ML-r2SCAN predicts that U$_{3}$Eu$_{2}$Tb$_{9}$ [C2/m, no. 12] has an elastic tensor component C$_{11}$ of 71 GPa.
ML-r2SCAN gives Pd$_{6}$MnTi [P4/mmm, no. 123] an elastic tensor component C$_{11}$ of 230 GPa.